Surrogate-model predictions

| Formula | Space group | Case | Functional | Remark | Result |
|---|---|---|---|---|---|
| monoclinic HfO2 | - | lutetium substituting for hafnium paired with beryllium substituting for hafnium (Lu_Hf–Be_Hf) | ML-HSE | shallow levels aren't counted | (+/0) donor level above the valence band 0.61 eV |
| orthorhombic Si2N2O | - | migration of the tantalum interstitial, +3 charge state | estimated r²SCAN | - | migration barrier 1.24 eV |
| baddeleyite (ZrO2) | - | sulfur substituting for oxygen paired with hafnium substituting for zirconium (S_O–Hf_Zr) | surrogate HSE | - | E_bind (neutral defects, energy released on pairing) -0.03 eV |
| cubic AlAs | - | titanium substituting for aluminum paired with tellurium substituting for arsenic (Ti_Al–Te_As) | ML-estimated HSE | - | E_bind (neutral defects, energy released on pairing) 0.96 eV |
| diamond-cubic Ge | - | interstitial carbon paired with zirconium on a lattice site (C_i–Zr_Ge) | estimated HSE | - | E_bind (Zr_Ge× + C_i• ⇌ (Zr_Ge-C_i)•, energy released on pairing) 0.66 eV |
| hcp Ru | - | Vac_Ru-mediated As_Ru diffusion | estimated r²SCAN | - | migration barrier 1.96 eV |
| 4H-SiC | P63mc | Be on C's site next to Ge on Si's site | ML-predicted HSE | shallow levels aren't counted | (-/2-) double acceptor level above the valence band 1.66 eV |
| β-Si3N4 | - | migration of the indium interstitial, +3 charge state | ML-predicted r²SCAN | - | migration barrier 0.14 eV |
| 2H-MoS2 | P6_3/mmc | selenium substituting for sulfur paired with fluorine substituting for sulfur (Se_S–F_S) | ML-HSE | - | E_bind (neutral defects, energy released on pairing) 0.05 eV |
| InGaZnO4 | P2/m | gallium divacancy (Vac_Ga–Vac_Ga), ordered alloy structure | ML-estimated HSE | shallow levels aren't counted | (2-/3-) triple acceptor level below the conduction band 0.99 eV |
| cubic diamond (C) | - | interstitial lithium paired with nitrogen on a lattice site (Li_i–N_C) | ML-HSE | - | E_bind (EF at midgap, energy released on pairing) 0.92 eV |
| hafnon (HfSiO4) | - | scandium substituting for hafnium paired with arsenic substituting for silicon (Sc_Hf–As_Si) | ML-predicted HSE | - | E_bind (EF at the VBM, energy released on pairing) -0.05 eV |
| bixbyite In2O3 | Ia-3 | interstitial cobalt paired with iron substituting for indium (Co_i–Fe_In) | ML-estimated HSE | shallow levels aren't counted | (3+/2+) triple donor level above the valence band 0.6 eV |
| zinc-blende GaAs | - | tin substituting for gallium paired with silver substituting for gallium (Sn_Ga–Ag_Ga) | estimated HSE | - | E_bind (neutral defects, energy released on pairing) 1.45 eV |
| wurtzite GaN | - | interstitial vanadium paired with carbon substituting for gallium | estimated HSE | - | E_bind (neutral defects, energy released on pairing) 2.49 eV |
| rhombohedral perovskite LaAlO3 | - | scandium substituting for lanthanum paired with lutetium substituting for aluminum (Sc_La–Lu_Al) | ML-HSE | shallow levels aren't counted | (+/0) donor level above the valence band 0.46 eV |
| tungstenite (WS2) | P6_3/mmc | molybdenum substituting for tungsten paired with beryllium substituting for tungsten (Mo_W–Be_W) | ML-HSE | - | E_bind (EF at the CBM, energy released on pairing) -0.16 eV |
| α-Al2O3 | - | tantalum substituting for aluminum paired with silicon substituting for aluminum (Ta_Al–Si_Al) | ML-HSE | - | E_bind (Si_Al′ + Ta_Al′′ ⇌ (Si_Al-Ta_Al)′′′, energy released on pairing) 1.63 eV |
| low quartz (SiO2) | - | interstitial beryllium paired with magnesium substituting for silicon (Be_i–Mg_Si) | surrogate HSE | shallow levels aren't counted | (2+/+) double donor level above the valence band 0.41 eV |
| zircon-type ZrSiO4 | - | migration of the tin interstitial, neutral | ML-predicted r²SCAN | - | migration barrier 0.4 eV |
| zinc-blende ZnS | - | migration of the platinum interstitial, neutral | estimated r²SCAN | - | migration barrier 0.73 eV |
| Si-I | - | interstitial manganese paired with interstitial chromium (Mn_i–Cr_i) | surrogate HSE | - | E_bind (EF at the VBM, energy released on pairing) -0.06 eV |
| C-type Y2O3 | - | selenium substituting for oxygen paired with silver substituting for yttrium (Se_O–Ag_Y) | ML-predicted HSE | - | E_bind (Ag_Y× + Se_O•• ⇌ (Ag_Y-Se_O)••, energy released on pairing) 2.71 eV |
| wurtzite AlN | P6_3mc | titanium substituting for aluminum paired with lanthanum substituting for aluminum (Ti_Al–La_Al) | ML-predicted HSE | - | E_bind (La_Al× + Ti_Al′ ⇌ (La_Al-Ti_Al)′, energy released on pairing) 0.28 eV |
| zinc-blende InP | - | interstitial fluorine paired with iron substituting for indium (F_i–Fe_In) | surrogate HSE | - | E_bind (Fe_In× + F_i• ⇌ (Fe_In-F_i)•, energy released on pairing) 0.15 eV |
| β-Ga2O3 | - | interstitial nitrogen paired with titanium substituting for gallium (N_i–Ti_Ga) | ML-predicted HSE | - | E_bind (Ti_Ga• + N_i•• ⇌ (Ti_Ga-N_i)•••, energy released on pairing) -1 eV |
| zinc-blende GaP | F-43m | niobium substituting for gallium paired with silver substituting for gallium (Nb_Ga–Ag_Ga) | ML-estimated HSE | - | E_bind (Ag_Ga′′ + Nb_Ga× ⇌ (Ag_Ga-Nb_Ga)′′, energy released on pairing) 0.14 eV |
| rutile SnO2 | P4_2/mnm | tellurium substituting for oxygen paired with beryllium substituting for tin (Te_O–Be_Sn) | ML-HSE | - | E_bind (Be_Sn× + Te_O•• ⇌ (Be_Sn-Te_O)••, energy released on pairing) 4.44 eV |
| rock-salt MgO | - | tin substituting for magnesium paired with beryllium substituting for magnesium (Sn_Mg–Be_Mg) | ML-HSE | - | E_bind (Be_Mg′ + Sn_Mg× ⇌ (Be_Mg-Sn_Mg)′, energy released on pairing) 0.92 eV |
| WSe2 | P63/mmc | I migration by the interstitial mechanism, bulk 2H, charge -1 | ML-estimated r²SCAN | - | migration barrier 1.31 eV |
| hexagonal La2O3 | - | yttrium substituting for lanthanum paired with carbon substituting for lanthanum (Y_La–C_La) | surrogate HSE | shallow levels aren't counted | (3+/2+) triple donor level below the conduction band 4.8 eV |
| h-BN | P6_3/mmc | manganese substituting for boron paired with hafnium substituting for boron (Mn_B–Hf_B) | ML-estimated HSE | shallow levels aren't counted | (2+/+) double donor level above the valence band 0.61 eV |